Mn₂Te₅ (C2/m) | ML-rev-vdW-DF2 | formation enthalpy -0.1 eV/atom
λ-LaBO₃ | ML-HSE06, on the structure from r2SCAN+U | electronic contribution to the dielectric constant 3.4
ZnO(0001)–ScNi₂Ga interface | ML-DFT (r2SCAN) | interface energy -3.1 J/m2
W₂BeSi (102) surface (Amm2) | ML-DFT (r2SCAN) | E_surf 2.5 J/m2
P-6m2 MoC(10-10) on Fm-3m Cu(110) | ML-r2SCAN+rVV10 (remark: this method failed a lab check) | work per unit area to separate the interface into two free surfaces 3.4 J/m2
Cs4SeO5 (I4), (101) surface | ML-r2SCAN+rVV10 | E_surf 0.3 J/m2
La₇Y₉Zn₁₄Ga₈Ge₄ (C2/m) | ML-DFT-PBEsol | shear modulus G 45 GPa
a-As–Sb–S (10 at.% As, 23 at.% Sb and 67 at.% S) | ML-r2SCAN+D3 (remark: a learned potential made the glass) | estimated bandgap without tail states 1.7 eV
K₂CrO₄ (100) surface (I4/mmm) | ML-r2SCAN+U | ionization potential (IP) 5.5 eV
α-Ga₂O₃(0001)–NiB interface | ML-DFT (r2SCAN) | interface energy 0.8 J/m2
AgTcO₄(001) on top of Sm₂O₂S(011̄1) | ML-r2SCAN+rVV10 (remark: this method failed a lab check) | work per unit area to separate the interface into two free surfaces 0.9 J/m2
Cs₂Rb₄Sr₃CaF₁₄ (P6̄) | ML-DFT (r2SCAN) | incompressibility 42 GPa